A fitted model's guesses for known or invented materials (not first-principles results).

crystal  theory  remark  form. energy [eV per atom]
amorphous Sb22S38Te40  ML-r²SCAN+D3  a learned potential made the glass  -0.03
a-As39Se37Ge12Te12  ML-r²SCAN+D3  a learned potential made the glass  0.00
amorphous Mg37Al37Ge26 oxide  ML-r2SCAN  a learned potential made the glass  -2.74
a-Al2O3-Ga2O3-MgO-TiO2 (27.2 mol% Ga2O3, 19.3 mol% MgO and 5.3 mol% TiO2, balance Al2O3)  ML-r2SCAN  a learned potential made the glass  -2.83
amorphous TiO2/La2O3-doped SiO2 (17.2 mol% TiO2 and 7.5 mol% La2O3)  ML-r2SCAN  a learned potential made the glass  -3.06
amorphous Si23Sb11S66  ML-r²SCAN+D3  a learned potential made the glass  -0.50
amorphous La2O3-doped SiO2 (3.6 mol% La2O3)  ML-r2SCAN  a learned potential made the glass  -2.98
a-Y2O3-SiO2-Al2O3 (31.9 mol% Y2O3 and 9.9 mol% Al2O3, balance SiO2)  ML-r2SCAN  a learned potential made the glass  -3.36
amorphous Mg58Se24Al18 oxide  ML-r2SCAN  a learned potential made the glass  -2.62
a-SiO2-La2O3-TiO2-Sc2O3 (32.7 mol% TiO2, 20.1 mol% La2O3 and 5.7 mol% Sc2O3, balance SiO2)  ML-r2SCAN  a learned potential made the glass  -3.32
a-S46Ge27Se27  ML-r²SCAN+D3  a learned potential made the glass  -0.19
amorphous Ta2O5/Al2O3-doped SiO2 (11.4 mol% Ta2O5 and 2.3 mol% Al2O3)  ML-r2SCAN  a learned potential made the glass  -2.93